Machine-learning estimates, not calculations

1. Si2N2O (Cmc21), +1 state of Mn(i), orthorhombic: surrogate r2SCAN long-range migration barrier 0.31 eV
2. WSe2 (P63/mmc), migration of interstitial Pt, bulk 2H, charge 0: ML-r2SCAN activation energy for migration 1.25 eV
3. TiO2, interstitial Lu atom [+3], rutile: estimated HSE06 diffusion barrier 1.57 eV
4. TaN, Sc_N + V_N complex, WC-type: surrogate r2SCAN migration barrier 4.65 eV
5. Y3Al5O12 (Ia-3d), interstitial La diffusion, garnet, charge +3: estimated r2SCAN migration energy 1.6 eV
6. HfSiO4 (I41/amd), Se migration by the interstitial mechanism, zircon-type, charge 0: surrogate r2SCAN diffusion barrier 0.35 eV
7. CdTe, mobile interstitial S in the -2 charge state, zinc-blende: ML-estimated r2SCAN migration barrier 1.07 eV
8. YF3 (Pnma), Ge(i) in charge state +2, orthorhombic: surrogate r2SCAN migration enthalpy 1.37 eV
9. tetragonal SrTiO3, +3 state of interstitial Cu: estimated r2SCAN kinetic barrier to long-range diffusion 1.77 eV
10. GaP (F-43m), Zr on interstitial sites, q = +1, zinc-blende: estimated r2SCAN energy barrier for diffusion (excluding formation) 2 eV
11. Co, Cr on the Co site paired with a Co vacancy, hcp: ML-r2SCAN energy barrier for diffusion (excluding formation) 0.76 eV
12. SiC, interstitial Mg atom with charge +2, 3C: ML-HSE06 activation energy for migration 2.46 eV
13. Si3N4 (P63/m), interstitial Cd diffusion, β-phase, charge 0: ML-estimated r2SCAN diffusion barrier 0.09 eV
14. fluorite CaF2, Nb_Ca bound to a nearest-neighbour Ca vacancy with charge 0: ML-r2SCAN rate-limiting migration barrier 2.61 eV
15. HfO2 (Pca21), Pd migration by the interstitial mechanism, polar orthorhombic, charge 0: ML-HSE06 migration enthalpy 1.16 eV
16. BAs (F-43m), interstitial Mo diffusion, zinc-blende, charge +1: ML-estimated HSE06 long-range migration barrier 2.57 eV